Output of a DFT surrogate for possibly hypothetical materials (not calculations):

When a zirconium silicon sulfide contact to ML MoSSe (Se side down) is calculated with ML-r2SCAN+rVV10, the unrelaxed work of separation is 0.30 J/m². When Nb₄CN₄ (space group I4/m) is calculated with ML-r2SCAN, quasi-harmonic to first order, the mean linear thermal expansion at 300 K by r2SCAN is 6.1 10⁻⁶/K. When Ge₈TeSe₈S₁₀ (space group Ibam) is calculated with ML-HSE, the estimated band gap is 2.24 eV. When Ba9Mg3Fe4Sb4O28 (space group P-1) is calculated with ML-HSE, the electronic permittivity is 4.05. When Lu3PtGa5 (space group P-62m) is calculated with ML-r²SCAN, the plasma frequency is 2.96 eV. When potassium magnesium hydride (110) grown on AgSrS₂(10-10) [P6₃/mmc] is calculated with ML-r2SCAN+rVV10 (remark: this method failed a lab check), the work of separation is 0.86 J/m². When monolayer SnSe on TiSe2 is calculated with ML-r2SCAN+rVV10, the unrelaxed work of separation is 0.38 J/m². We ran ML-r2SCAN+rVV10 on Y₄H₇C₁₇N₁₇(001) surface (space group C2/m) and found that its ionization potential is 6.68 eV. We ran ML-r2SCAN with HSE06 band edges on C(P) in MgSiP₂ (space group Pna2₁) (remark: further charges may be stable) and found that its transition level above valence band (0/-1) is 0.35 eV. We ran ML-r²SCAN on the (01-12) surface plane of magnesium tin oxide MgSnO₃ (space group R-3) and found that its surface energy is 1.50 J/m². We ran ML-r2SCAN+rVV10 on potassium sulfate (100) grown on potassium magnesium hydride (110) (remark: this method failed a lab check) and found that its work of separation is 0.53 J/m². We ran ML-r2SCAN+U on MgCo₃Tc₆WO₂₈(011) surface (space group Pc) (from the bulk band edges) and found that its ionization potential is 7.96 eV.